Estimates from a network trained on simulations for possibly hypothetical materials (not calculations):

formula  symmetry  case  theory  result
Zr6V2Sn2SbP  No. 140  -  ML-r²SCAN  predicted band gap E_g 0.00 eV
LaN(100)/tetragonal ZrO2(001)  -  -  ML-r2SCAN+rVV10 with HSE06 band edges  VBO (LaN relative to ZrO2) 3.39 eV
Ru(0001) on CeO2(111) (fluorite structure)  -  -  ML-r2SCAN+rVV10 with HSE06 band edges  φ_Bn 0.82 eV
GaTiO2  R-3m  (01-12) surface  ML-r²SCAN  electron work function 3.76 eV